These calculated values have been blurred a little, so none is exact

Task: estimate the approximate HSE06 result for an O vacancy complexed with As at the Si position in quartz (silicon(IV) oxide) (space group P3_221, No. 154) (remark: the host may rearrange around As_Si–v_O(+1)).
Answer: binding energy Eb for As_Si^{•} + V_O^{×} → (As_Si–V_O)^{•} (positive means attraction) 2.4 eV

Task: estimate the approximate HSE06 result for Mo at the W position complexed with Cl at the Se position in 2H-tungsten(IV) selenide (space group P6_3/mmc, No. 194).
Answer: binding energy Eb for Fermi level at the valence band maximum (positive means attraction) 0.1 eV

Q: What does approximate HSE06 give for an interstitial N atom complexed with Ta at the Hf position in m-hafnium dioxide (remark: Ta_Hf–N_i can rearrange into a lower defect; N_i(-3) can rearrange into a lower defect; the host may rearrange around N_i(-3); N_i can rearrange into a lower defect)?
A: The binding energy Eb for Ta_Hf^{×} + N_i′′′ → (Ta_Hf–N_i)′′′ (positive means attraction) is 0.65 eV.

Q: What does approximate HSE06 give for N at the O position complexed with N at the O position in InGaZnO4 (indium gallium zinc oxide) (space group P2/m, No. 10) (an ordered alloy) (remark: N_O–N_O(+3) may not be converged; the host may rearrange around N_O(+3); N_O(+3) may not be converged)?
A: The binding energy Eb for N_O^{×} + N_O^{•••} → (N_O–N_O)^{•••} (positive means attraction) is 3.19 eV.

Q: What does approximate HSE06 give for Ta at the Zr position complexed with La at the Zr position in monoclinic zirconium oxide?
A: The binding energy Eb for neutral defects (positive means attraction) is 4.2 eV.

Task: estimate the approximate HSE06 result for vanadium at the Si position complexed with As at the Si position in 4H-carborundum (space group P6_3mc, No. 186).
Answer: binding energy Eb for As_Si^{•} + vanadium_Si′ → (As_Si–vanadium_Si)^{×} (positive means attraction) 0.45 eV

Task: estimate the approximate HSE06 result for an O vacancy complexed with Ti at the Ga position in beta-gallia (space group C2/m, No. 12).
Answer: binding energy Eb for Fermi level in the middle of the gap (positive means attraction) -1.12 eV

Task: estimate the approximate HSE06 result for an interstitial Ni atom complexed with Zn on a lattice site in Si (elemental silicon).
Answer: binding energy Eb for Zn_Si^{×} + Ni_i^{×} → (Zn_Si–Ni_i)^{×} (positive means attraction) 1.36 eV

Q: What does approximate HSE06 give for Cl on O's site next to Mg on Al's site in alpha-Al2O3 (space group R-3c)?
A: The binding energy Eb for Fermi level at the valence band maximum (positive means attraction) is 0.79 eV.

Task: estimate the approximate HSE06 result for an As vacancy complexed with Be at the Ga position in GaAs (gallium monoarsenide) (remark: v_As can rearrange into a lower defect).
Answer: binding energy Eb for neutral defects (positive means attraction) 1.76 eV

Task: estimate the approximate HSE06 result for Al on C's site next to Si on C's site in C (space group Fd-3m).
Answer: binding energy Eb for Al_C′ + Si_C^{×} → (Al_C–Si_C)′ (positive means attraction) -3.45 eV

Task: estimate the approximate HSE06 result for Y at the Al position complexed with Ge at the Al position in AlN (aluminium nitride) (remark: the host may rearrange around Ge_Al–Y_Al(-2); some electrons of Ge_Al–Y_Al(-2) may be the host's own; a lower state of Ge_Al–Y_Al(-2) may be missing).
Answer: binding energy Eb for Ge_Al′ + Y_Al^{×} + e⁻ → (Ge_Al–Y_Al)′′ (positive means attraction) 0.51 eV

Task: estimate the approximate HSE06 result for Ta at the Mo position complexed with N at the S position in molybdenite (molybdenum(IV) sulfide) (space group P6_3/mmc, No. 194).
Answer: binding energy Eb for N_S^{×} + Ta_Mo′ + h⁺ → (N_S–Ta_Mo)^{×} (positive means attraction) 0.51 eV

Task: estimate the approximate HSE06 result for P on Si's site next to a vacancy of O in ZrSiO4 (space group I41/amd).
Answer: binding energy Eb for P_Si^{•} + V_O′ → (P_Si–V_O)^{×} (positive means attraction) 1.69 eV

Task: estimate the approximate HSE06 result for Si at the Hf position complexed with La at the Hf position in HfZrO4 (hafnium zirconate) (space group Pc, No. 7) (an ordered alloy).
Answer: binding energy Eb for neutral defects (positive means attraction) 0.63 eV

Q: What does approximate HSE06 give for Zn on Sn's site next to a vacancy of O in rutile SnO2 (space group P42/mnm)?
A: The binding energy Eb for Zn_Sn′ + V_O^{••} → (Zn_Sn–V_O)^{•} (positive means attraction) is 2.09 eV.